Estimates for ideal, clean interfaces

Within estimated r2SCAN+rVV10, ZrTe<sub>2</sub>(0001) covered by Zr<sub>2</sub>Se(100) is found to have a work of separation of 0.75 J/m².

Within estimated r2SCAN+rVV10, V<sub>2</sub>AlC(0001) covered by Cu<sub>2</sub>SnTe<sub>3</sub>(121) is found to have a work of separation of 2.75 J/m².

Within estimated r2SCAN+rVV10, WB<sub>2</sub>(0001) covered by TiB<sub>2</sub>(0001) is found to have a work of separation of 8.44 J/m².

ScNi<sub>2</sub>(100) covered by TiAl<sub>3</sub>(001) was studied in estimated r2SCAN+rVV10, where its work of separation equals 3.68 J/m².

Pt<sub>3</sub>Sn(111) on a SnO(001) substrate was studied in estimated r2SCAN+rVV10 (remark: this method failed a lab check: a work of adhesion's change between two substrates), where its work of separation equals 1.5 J/m².

P63/mmc AuSn(10-11) on P-1 Fe3Al2Si3(001) was studied in estimated r2SCAN+rVV10 (remark: this method failed a lab check: work of separation), where its work of separation equals 2.71 J/m².

rhombohedral InSe(0001) covered by PtS(101) was studied in estimated r2SCAN+rVV10, where its work of separation equals 0.27 J/m².

Within estimated r2SCAN+rVV10, P-3m1 SrMg2N2(0001) on Pnnm PtO2(100) is found to have a work of separation of 2.6 J/m².

Within estimated r2SCAN+rVV10, P42/mnm TaO2(110) on Fd-3m YPt2(111) is found to have a work of separation of 2.61 J/m².

Pm-3n V3Ge(100) on R-3m LiRhO2(10-14) was studied in estimated r2SCAN+rVV10 (remark: this method failed a lab check: work of separation), where its work of separation equals 3.3 J/m².

Tl(0001) on a CaCO<sub>3</sub>(10−14) substrate was studied in estimated r2SCAN+rVV10 (remark: this method failed a lab check: a work of adhesion's change between two substrates), where its work of separation equals 0.4 J/m².

Sc<sub>2</sub>C(01-11) covered by Hf(10-11) was studied in estimated r2SCAN+rVV10, where its work of separation equals 2.79 J/m².

Within estimated r2SCAN+rVV10, SrRuO<sub>3</sub>(010) covered by WC(10-10) is found to have a work of separation of 2.52 J/m².

Within estimated r2SCAN+rVV10, Nb<sub>4</sub>N<sub>5</sub>(100) covered by Be(0001) is found to have a work of separation of 2.54 J/m².

LaCrO3 (001) covered by Rh (100) was studied in estimated r2SCAN+rVV10 (remark: this method failed a lab check: work of separation), where its work of separation equals 2.03 J/m².

Y<sub>2</sub>C(0001) covered by MnIr(112) was studied in estimated r2SCAN+rVV10, where its work of separation equals 3.2 J/m².

Within estimated r2SCAN+rVV10, ZrH<sub>2</sub>(112) covered by Ta(110) is found to have a work of separation of 2.92 J/m².

Within estimated r2SCAN+rVV10, YNiSb(110) covered by YbSi<sub>2</sub>(10-11) (remark: this method failed a lab check: work of separation) is found to have a work of separation of 1.78 J/m².

Within estimated r2SCAN+rVV10, I4/m Ti5Se4(110) on P4/n SrBr2(100) (remark: this method failed a lab check: work of separation) is found to have a work of separation of 0.54 J/m².

Within estimated r2SCAN+rVV10, ZnSb<sub>2</sub>O<sub>6</sub>(100) covered by ThSe(100) (remark: this method failed a lab check: work of separation) is found to have a work of separation of 4 J/m².

Within estimated r2SCAN+rVV10, MoB(001) covered by SrGa<sub>4</sub>(101) is found to have a work of separation of 2.7 J/m².

Al(100) covered by Re(0001) was studied in estimated r2SCAN+rVV10, where its work of separation equals 4.29 J/m².

Within estimated r2SCAN+rVV10, Pnma TcP3(100) on C2/c BiVO4(11-1) is found to have a work of separation of 0.64 J/m².

Within estimated r2SCAN+rVV10, CaSb<sub>2</sub>O<sub>6</sub>(10-11) covered by YbHg(110) (remark: this method failed a lab check: work of separation) is found to have a work of separation of 3.09 J/m².

Within estimated r2SCAN+rVV10, La<sub>2</sub>BiO<sub>2</sub>(103) covered by Th(111) is found to have a work of separation of 1.6 J/m².

Pd<sub>3</sub>Sn(100) covered by ZrTe(11-20) was studied in estimated r2SCAN+rVV10, where its work of separation equals 2.6 J/m².

Within estimated r2SCAN+rVV10, MnIr(110) covered by Y<sub>2</sub>BiO<sub>2</sub>(103) is found to have a work of separation of 2.17 J/m².

Within estimated r2SCAN+rVV10, AlB2-type YSi<sub>2</sub>(10-10) covered by TaSi<sub>2</sub>(10-10) is found to have a work of separation of 2.77 J/m².

SrO(100) covered by MnAs(10-10) was studied in estimated r2SCAN+rVV10 (remark: this method failed a lab check: work of separation), where its work of separation equals 0.63 J/m².

Within estimated r2SCAN+rVV10, SrAgP(0001) covered by K<sub>2</sub>S(111) is found to have a work of separation of 0.81 J/m².

Cu<sub>3</sub>Au(110) covered by Ta(110) was studied in estimated r2SCAN+rVV10, where its work of separation equals 3.97 J/m².

ZrH<sub>2</sub>(101) covered by ZrGe(010) was studied in estimated r2SCAN+rVV10, where its work of separation equals 2.28 J/m².